Surrogate-model predictions for materials that may not exist (not simulated directly).

ML-r2SCAN meta-GGA run on Rh₄Ca₃Si₄ in I4̄3m finished: solar energy absorption of an opaque layer = 46.7 %
ML-r2SCAN meta-GGA run on W₂Li in I4/mmm finished: solar energy absorption of an opaque layer = 44.6 %
ML-r2SCAN meta-GGA run on NiFeGd in Imma finished: solar energy absorption of an opaque layer = 41.1 %
ML-r2SCAN meta-GGA run on GaCoHf₂ in P4/mmm finished: solar energy absorption of an opaque layer = 46.3 %